Estimates from a network trained on simulations

- Nb2NiS5 (P-31m): ML-r2SCAN predicted band gap 0.00 eV
- Ga<sub>0.25</sub>In<sub>0.75</sub>P–GaAs heterointerface, strained to InP (110): ML-HSE06 + spin-orbit coupling (remark: this method failed a lab check) conduction band offset E<sub>c</sub>(GaAs) − E<sub>c</sub>(In<sub>0.75</sub>Ga<sub>0.25</sub>P) -0.24 eV
- Na<sub>2</sub>LuCu<sub>2</sub>Sn<sub>3</sub>O<sub>11</sub> (P2<sub>1</sub>/m): ML-r2SCANh (remark: without LO-TO splitting) highest-frequency Γ mode without LO–TO splitting 715 cm^-1
- Sr<sub>2</sub>VS<sub>4</sub>Br (Pbcm): ML-r2SCAN r2SCAN high-frequency relative permittivity 5.33
- LaIr5Al2 (I4/mmm), (112) surface: ML-r2SCAN meta-GGA (r2SCAN) adsorption energy for *O -0.93 eV
- Cu<sub>3</sub>Al(001) grown on cubic CuI(110): ML-r2SCAN+rVV10 (remark: this method failed a lab check) ideal work of separation 0.79 J/m²
- Sb<sub>3</sub>NbGa<sub>2</sub> (Cmmm): ML-r2SCAN plasma energy 3.56 eV
- (10-11)-oriented TaNi<sub>6</sub>Al surface (P6<sub>3</sub>/mmc): ML-r2SCAN work function φ 4.61 eV